Within ML-r2SCAN, Ba7Mn2Pb3O16 [Pbam] (at 300 K) is found to have a lattice thermal conductivity κ_pure of isotopically pure material of 1.64 W/m-K.
Within an ML model of the study of adsorption in HSE06 (starting from r²SCAN's structures), the (11-21) surface of TbRhSn [P-62m] is found to have an adsorption energy E_ads of H at the HSE06 level of -0.63 eV.
β-In0.5Ga1.5O3/β-AlLuO3 on β-Al0.25In0.25Ga1.5O3(010) was studied in an ML model of a dielectric-dependent hybrid + SOC (remark: this method failed a lab check), where its conduction band lineup (β-AlLuO₃ measured from β-In₀.₅Ga₁.₅O₃) equals 2.69 eV.
Ag5I4Cl [R3m] was studied in ML-HSE06, where its predicted band-gap energy equals 2.15 eV.
CH₃O₄PIr [No. 148] was studied in ML-r²SCAN+rVV10, where its shear elastic modulus equals 19.8 GPa.
A neutral S vacancy in HgCd2S3 [Fdd2] (S-rich) was studied in ML-r²SCAN+rVV10, where its formation energy equals 1.89 eV.
the Au(100)/1L-SnSe₂ contact was studied in ML-r²SCAN+rVV10 with HSE06 band edges (remark: this method failed a lab check), where its Schottky barrier to the conduction band equals 0.03 eV.
Within ML-r²SCAN with HSE06's shift, amorphous SiNbOx (Si:Nb = 80:20) (remark: a learned potential made the glass; this method failed a lab check) is found to have a predicted Tauc gap energy ET of 5.01 eV.
Within ML-r2SCAN, NaHfSnBiO14 [P21] is found to have a shear elastic modulus of 23.8 GPa.
Within ML-r²SCAN with HSE06 band edges, 4H-SiC(0001) contacted by Hf₂Cu (remark: this method failed a lab check) is found to have a Schottky barrier to the conduction band of 1.18 eV.
Within ML-r²SCAN+U, HfLi₂O₆ [No. 8] is found to have a conduction-band effective mass of 2.06 m₀.
Na₂LaInBr₆ [No. 146] was studied in ML-r²SCAN+rVV10, where its effective hole mass equals 3.9 m₀.